compound & space group & system & method & remark & result \\
\hline
rhombohedral RbKO & R$\bar{3}$m, No. 166 & - & ML-DD-r2SCANH with spin-orbit coupling & - & predicted E$_{g}$ 4.38 eV \\
1L-MoTe$_{2}$ on a Zn(0001) electrode & - & - & ML-r2SCAN+rVV10 with HSE06 band edges & this method failed a lab check & electron barrier height 0.49 eV \\
monoclinic K$_{2}$ZrSnSe$_{4}$ & P2/m, No. 10 & - & ML-r2SCAN+rVV10 & - & predicted E$_{g}$ 0.03 eV \\
rhombohedral Sc$_{3}$O$_{2}$S$_{2}$ & R$\bar{3}$m, No. 166 & (01$\bar{1}$2) slab & ML-r2SCAN+rVV10 & - & surface energy σ 0.96 J/m2 \\
tetragonal CrMo$_{2}$N$_{3}$ & I4/mmm, No. 139 & (001) slab & ML-r²SCAN & - & electron work function 3.55 eV \\
1L-ZrS$_{3}$ on a ZrSiS electrode & - & - & ML-r2SCAN+rVV10 & - & work of adhesion W$_{adh}$ for rigid separation 0.31 J/m2 \\
Au(001) on TiSi2(010) (C54 structure) & - & - & ML-r2SCAN+rVV10 & this method failed a lab check & reversible work per unit area to separate the interface into two free surfaces 2.77 J/m2 \\
Zr4AlC2 & Cmcm & - & ML-r²SCAN & - & ρ(300 K) 39.0 μΩ-cm \\
VGe2 on BP(110) & - & - & ML-r2SCAN with HSE06 band edges & this method failed a lab check & electron barrier height 1.32 eV \\
orthorhombic BaLaPd$_{2}$ & Amm2, No. 38 & - & ML-r²SCAN & - & predicted E$_{g}$ 0.00 eV \\
31.6Al$_{2}$O$_{3}$–35.5SiO$_{2}$–32.9BaO glass (mol%) & - & - & ML-r2SCAN+rVV10 & a learned potential made the glass & modulus of elasticity in tension 70 GPa \\
hexagonal In$_{5}$O$_{7}$ & P6$_{3}$/mcm, No. 193 & (10$\bar{1}$1) slab & ML-r²SCAN & - & electron work function 4.41 eV \\
Nb$_{2}$Se$_{3}$/InGaP$_{2}$(001) & - & - & ML-r2SCAN with HSE06 band edges & this method failed a lab check & electron barrier height 0.98 eV \\
Ba4SrO4 & I4mm & - & ML-r²SCAN & - & ΔH$_{f}$ -2.45 eV atom⁻¹ \\
interface of Ga$_{0.6875}$In$_{0.3125}$As with In$_{0.1875}$Al$_{0.8125}$As$_{0.5}$P$_{0.5}$, strained to GaAs (001) & - & - & ML-HSE06 with spin–orbit coupling & this method failed a lab check & valence-band offset (In$_{0.3125}$Ga$_{0.6875}$As minus In$_{0.1875}$Al$_{0.8125}$As$_{0.5}$P$_{0.5}$) 0.79 eV \\
orthorhombic TlNbO$_{3}$ & Pnma, No. 62 & - & ML-r2SCAN+U & - & modulus of rigidity 49 GPa \\